{"formula": "monoclinic RuO(SO4)", "sg": "C2/c", "xc": "ML-r2SCAN", "F_vib(600 K) [meV per atom]": 4}